amorphous Y2Zr2O7 on a GaN substrate was studied in ML-r²SCAN with hybrid band edges (remark: a learned potential made the glass; this method failed a lab check), where its electron barrier equals 1.46 eV.